Estimated by a model fitted to DFT

| Formula | Theory | Remark | W_sep [J/m^2] |
|---|---|---|---|
| Ibam V6Si5(110) on Pm-3m AuZn(110) | ML-estimated r²SCAN+rVV10 | - | 2.69 |
| cubic RbBr(100) on orthorhombic MoO3(100) | ML-estimated r²SCAN+rVV10 | - | 0.18 |
| Ti(0001) on Al-ended AlB2(0001) (aluminium diboride structure) | ML-estimated r²SCAN+rVV10 | this method has passed no lab check, and failed one on pairs that react | 4.19 |
| α-MoB(001) on β-ThCl4(001) | ML-estimated r²SCAN+rVV10 | this method failed a lab check: work of separation | 0.81 |